Formula & Space group & System & Functional & Remark & Result \\
\hline
BaTi6O13 & P-1 & Nb on Ti's site & an ML model of the study of a defect (r2SCAN, against HSE06's band edges) & further charges may be stable & defect's formation energy in mid-gap, under the growth that favours it -0.78 eV \\
Al & Fm-3m & dilute Ca solute & ML-DFT (r2SCAN) & - & heat of solution from its element 0.26 eV \\
tetragonal Hf$_4$MgAg & No. 123 & - & ML-DFT (r2SCAN) & - & plasma frequency 3.34 eV \\
orthorhombic Sr$_3$AlF$_9$ & No. 62 & native aluminum interstitial & ML-hybrid DFT (HSE06) & further charges may be stable & transition level above valence band (0/-1) 7.80 eV \\